Within ML-r²SCAN with hybrid band edges, amorphous Hf0.9Si0.1S2 on SiGe (remark: a learned potential made the glass; this method failed a lab check) is found to have a conduction band offset (Hf0.9Si0.1S2 relative to SiGe) of 1.19 eV. amorphous Ti0.8Hf0.2O1.45N0.36 on Ge was studied in ML-r²SCAN with hybrid band edges (remark: a learned potential made the glass; this method failed a lab check), where its conduction band offset (Ti0.8Hf0.2O1.45N0.36 relative to Ge) equals 0.94 eV. Within ML-r²SCAN with hybrid band edges, an a-Tm0.9Mg0.1O0.88N0.38/GaN gate stack (remark: a learned potential made the glass; this method failed a lab check; 4f levels left out) is found to have a conduction band offset (Tm0.9Mg0.1O0.88N0.38 relative to GaN) of 0.89 eV. amorphous Al2Se3 on monolayer WSe2 was studied in ML-r²SCAN with hybrid band edges (remark: a learned potential made the glass; this method failed a lab check), where its conduction band offset (Al2Se3 relative to WSe2) equals 0.88 eV.